Wherever a method is named below, the value is a machine-learned estimate of what it would give, not a calculation or measurement. Some random noise has been added.

We consider a single S atom replacing Si adjacent to P occupying one Si site in SiGe (F-43m), for which the estimated HSE06 binding energy (drop in energy from two distant neutral defects to one neutral pair) is 0.55 eV.
In estimated r2SCAN, the interface segregation energy (lowest-energy interface site minus semiconductor bulk site) associated with substitutional N on the Si site located at the Si(110)/Zr3Cu4Si2 boundary (remark: an idealized interface) is -2.5 eV.
At the estimated HSE06 level, the total complex binding energy (summed formation energies of the neutral constituents minus that of the neutral cluster) for a monovacancy with one Bi and one C substituted in its first shell in Ge is about 1.9 eV.
Checked the estimated HSE06 defect-pair binding energy (all species neutral, positive for attraction) for the nearest-neighbour configuration of a single Mg atom replacing B and the Fe-on-B substitution in bulk hexagonal BN and got 1.0 eV.
Question: For Tl(0001) bonded to TaSi2(10-11) (C40 structure) with a sheet density of 1.3e15 Mg atoms per cm² in between (remark: not checked against measurements), what is the work of separation after relaxation in estimated r2SCAN? Answer: 1.1 J/m².
The value we adopt for the estimated HSE06 binding energy (drop in energy from two distant neutral defects to one neutral pair) of an interstitial Co atom paired with Ba substituting for Ge at nearest-neighbour distance in Ge (Fd-3m) is 1.95 eV.
When the Al(001)/Ti-ended TiB2(0001) (aluminium diboride structure) junction incorporating 9.5 H atoms per square nanometre (remark: not checked against measurements) is treated with estimated r2SCAN, the work of separation after relaxation is 1.8 J/m2.
The separation energy per unit area (after relaxation, impurity kept on the side that minimizes the energy) that estimated r2SCAN assigns to Bi(0001) on B-ended HfB2(0001) (aluminium diboride structure) with 4.5 atoms of Mn per square nanometre trapped beneath the film (remark: not checked against measurements) is about 1.3 J/m2.
The estimated HSE06 functional places the pair binding energy (neutral charge states, negative if unbound) for the 1NN complex of interstitial C with C on the Sb sublattice in zinc-blende GaSb at 3.02 eV.
